Estimated by a model fitted to DFT

1. quartz (SiO2) (space group P3221), nearest-neighbor pair of an extra, interstitial F atom and Sc in place of one Si atom: ML-estimated HSE06 (remark: shallow levels aren't counted) position of the -1/-2 level above the VBM 3.43 eV
2. theta-Al2O3 (space group C2/m), 1NN complex of Se on the O sublattice with a single S atom replacing O: ML-estimated HSE06 binding energy (positive if they attract) (S_O(+2) + Se_O(+2) → S_O–Se_O(+4)) -0.33 eV
3. cubic GaAs, nearest-neighbour configuration of an empty Ga lattice site and one As atom in place of a host Ga atom: ML-estimated HSE06 (remark: shallow levels aren't counted) (+1/0) level measured from the valence band maximum 0.09 eV
4. rutile SnO2 (space group P42/mnm), complex of substitutional Lu on the Sn site and the N_O substitutional defect at nearest-neighbour separation: estimated HSE06 binding energy (positive if they attract) (Fermi level at the conduction band's bottom) -0.55 eV
5. β-Ga2O3, Li interstitial in the first coordination shell of an interstitial Cr atom: ML-estimated HSE06 (remark: shallow levels aren't counted) +2/+1 level below the conduction band minimum 0.87 eV
6. hexagonal La2O3 (space group P-3m1), first-neighbour pair formed by substitutional Ge on the La site and As occupying one O site: ML-estimated HSE06 binding energy (positive if they attract) (between neutral defects) 3.18 eV
7. zinc-blende GaP (space group F-43m), one N atom in place of a host P atom with a single Li atom replacing Ga as its nearest neighbour: ML-estimated HSE06 (remark: shallow levels aren't counted) E(0/-1) − E_VBM 0.17 eV
8. 4H-SiC, Cl_Si-Mg_Si pair: ML-HSE06 binding energy (attraction positive) for Cl_Si(+2) + Mg_Si(-2) → Cl_Si–Mg_Si(0) 2.28 eV
9. Nb (space group Im-3m), vacancy-mediated H diffusion, bcc, on Nb's site, paired with a vacancy of Nb: ML-r2SCAN energy barrier for diffusion (excluding formation) 0.77 eV
10. bixbyite Y2O3, vacant Y site beside Sn substituting for Y: estimated HSE06 reaction energy gain for Sn_Y(+1) + v_Y(-3) → Sn_Y–v_Y(-2) 1.07 eV
11. α-quartz GeO2 (space group P3121), Nb_Ge-V_Ge pair: ML-estimated HSE06 (remark: shallow levels aren't counted) transition level for +1/0 relative to the VBM 2.29 eV
12. Ir, Sc on Ir moving with a neighbouring V_Ir, fcc: ML-estimated r2SCAN hopping barrier for long-range diffusion 2.53 eV
13. wurtzite GaN, Re on Ga's site next to a vacancy of N: ML-HSE06 energy gain upon Re_Ga(-1) + v_N(0) → Re_Ga–v_N(-1) 2.34 eV
14. ZnTe (space group F-43m), mobile interstitial S carrying total charge 0, zinc-blende: ML-predicted r2SCAN migration energy 0.61 eV
15. wurtzite BeO (space group P63mc), Ga_O-Hf_Be pair: surrogate HSE06 energy gain upon Ga_O(-1) + Hf_Be(+2) → Ga_O–Hf_Be(+1) 3.3 eV
16. baddeleyite (ZrO2), As on O's site next to Ta on Zr's site: estimated HSE06 (remark: shallow levels aren't counted) transition level above valence band (+3/+2) 2.02 eV
17. zinc-blende ZnS, interstitial Ta atoms [+2]: surrogate r2SCAN migration barrier 1.22 eV
18. diamond, S at a C site paired with Te replacing a C atom: ML-predicted HSE06 binding energy (positive if they attract) (S_C(+1) + Te_C(+2) → S_C–Te_C(+3)) -2.18 eV
19. crystalline InGaZnO4, with Ga and Zn ordered in rows, B on In's site next to Mg on In's site: ML-HSE06 binding energy at E_F = the conduction band's bottom 0.07 eV
20. Ge (space group Fd-3m), P migration by the vacancy mechanism, diamond-cubic, on Ge's site, paired with a vacancy of Ge, charge +2: ML-estimated r2SCAN diffusion barrier 1.55 eV
21. CdTe (space group F-43m), Hf migration by the interstitial mechanism, zinc-blende, charge +1: surrogate r2SCAN migration barrier 1.29 eV
22. rutile TiO2 (space group P42/mnm), single Zn atom replacing Ti and interstitial K side by side: ML-predicted HSE06 (remark: shallow levels aren't counted) transition level above valence band (+1/-1) 0.59 eV
23. zinc-blende SiGe (space group F-43m), Au on Si's site next to interstitial Co, an ordered alloy: ML-predicted HSE06 (remark: shallow levels aren't counted) transition level for +1/0 relative to the VBM 0.07 eV
24. cubic BAs (space group F-43m), F_As-V_As complex: ML-HSE06 binding energy of the +2 complex 0.53 eV